Machine-learning estimates, not calculations

Crystal & Method & Remark & Result \\
\hline
β-Co (111)/TiAl$_{3}$ (101) interface & surrogate r2SCAN+rVV10 & - & ideal work of separation (W$_{sep}$) 3.6 J/m² \\
FeSe$_{2}$ (010)/hexagonal BN (0001) interface & surrogate r2SCAN+rVV10 & - & ideal work of separation (W$_{sep}$) 0.3 J/m² \\
TlCl (110)/AlP (110) interface & surrogate r2SCAN+rVV10 & - & ideal work of separation (W$_{sep}$) 0.9 J/m² \\
PtO$_{2}$ (110)/CaCN$_{2}$ (01$\bar{1}$2) interface & surrogate r2SCAN+rVV10 & - & ideal work of separation (W$_{sep}$) 1.2 J/m² \\
Lu (10$\bar{1}$0)/β-Co (111) interface & surrogate r2SCAN+rVV10 & - & ideal work of separation (W$_{sep}$) 3.8 J/m² \\
I-4 ZnAl2Te4(100) on P4/nmm BaZrN2(001) & surrogate r2SCAN+rVV10 & - & ideal work of separation (W$_{sep}$) 0.5 J/m² \\
I4/mcm Nb5Ge3(110) on Pm-3n W(110) & surrogate r2SCAN+rVV10 & - & ideal work of separation (W$_{sep}$) 5.3 J/m² \\
Zr$_{5}$Si$_{3}$ (10$\bar{1}$1)/RbN$_{3}$ (100) interface & surrogate r2SCAN+rVV10 & this method failed a lab check: work of separation & ideal work of separation (W$_{sep}$) 1 J/m² \\
In (101)/PbS (111) interface & surrogate r2SCAN+rVV10 & this method failed a lab check: work of separation & ideal work of separation (W$_{sep}$) 0.6 J/m² \\
CrO$_{2}$ (110)/Zn (0001) interface & surrogate r2SCAN+rVV10 & - & ideal work of separation (W$_{sep}$) 1.5 J/m² \\
Tc (0001)/TaAs$_{2}$ (20$\bar{1}$) interface & surrogate r2SCAN+rVV10 & - & ideal work of separation (W$_{sep}$) 3.3 J/m² \\
Mo$_{3}$B$_{2}$ (110)/K$_{2}$S (110) interface & surrogate r2SCAN+rVV10 & this method failed a lab check: work of separation & ideal work of separation (W$_{sep}$) 1.1 J/m² \\
interface between Li (110) and Al$_{2}$SiO$_{5}$ (101) (andalusite type) & surrogate r2SCAN+rVV10 & this method failed a lab check: a work of adhesion's change between two substrates & separation work 1.6 J/m² \\
Pt$_{2}$Si$_{3}$ (10$\bar{1}$0)/AuI (001) interface & surrogate r2SCAN+rVV10 & this method failed a lab check: work of separation & ideal work of separation (W$_{sep}$) 0.3 J/m² \\
Sr$_{3}$SiO (010)/BaS$_{3}$ (001) interface & surrogate r2SCAN+rVV10 & - & ideal work of separation (W$_{sep}$) 1.7 J/m² \\
Nb$_{3}$Sn (100)/Li (110) interface & surrogate r2SCAN+rVV10 & - & ideal work of separation (W$_{sep}$) 1.8 J/m² \\